{"formula": "Na(110) on VSi-ended V3Si(001) (A15 structure)", "xc": "ML-r2SCAN+rVV10", "remark": "this method failed a lab check", "ideal work of separation (W_sep) [J m-2]": 1.32}
{"formula": "AgInO2", "sg": "R-3m", "case": "interstitial Ag", "xc": "ML-HSE06", "remark": "further charges may be stable", "donor level (1+/0) above Ev [eV]": 1.55}
{"formula": "cadmium pyroantimonate", "sg": "P3_121", "case": "cadmium-site vacancy (V_Cd)", "xc": "ML-HSE06", "remark": "further charges may be stable", "acceptor level (0/1-) above Ev [eV]": 1.16}
{"formula": "Be2SeS", "sg": "I-42d", "case": "aluminum-on-beryllium substitution (Al_Be)", "xc": "an ML model of the study of a defect (r2SCAN, against HSE06's band edges, with one trapped carrier's self-interaction removed)", "remark": "further charges may be stable", "mid-gap defect formation energy in the most favourable chemical-potential limit [eV]": 0.16}
{"formula": "Na on AlN(000-1)", "xc": "ML-r2SCAN", "interface energy E_int [J m-2]": 1.86}
{"formula": "F-43m ZnS(100) on Fm-3m Ar(100)", "xc": "ML-r2SCAN+rVV10 with HSE06 band edges", "valence band offset (ZnS relative to Ar) [eV]": 5.10}
{"formula": "CaGeSi3O9", "sg": "P-6c2", "case": "Li on Ca's site", "xc": "ML-r2SCAN with HSE06 band edges", "remark": "further charges may be stable", "acceptor level (0/1-) above Ev [eV]": 1.56}
{"formula": "PdSb/GaN (10-10) Schottky junction", "xc": "ML-r2SCAN", "interface energy E_int [J m-2]": 1.62}
{"formula": "CaMgAg", "sg": "Pnma", "case": "(Mg_Ag + Ag_Mg) defect complex, charge: 0", "xc": "ML-r2SCAN", "close anti-site pair energy [eV]": 0.54}
{"formula": "Ca4Be3Si20(100) surface", "sg": "Pm-3n", "xc": "ML-r2SCAN", "surface energy per unit area [J m-2]": 1.01}
{"formula": "chalcopyrite BeGeP2", "case": "phosphorus self-interstitial (P_i)", "xc": "ML-HSE06", "remark": "further charges may be stable", "donor level (1+/0) above Ev [eV]": 0.82}
{"formula": "Na(H2S)(OH)", "sg": "C2/m", "case": "(11-1) surface", "xc": "ML-r2SCAN+rVV10", "surface energy per unit area [J m-2]": 0.24}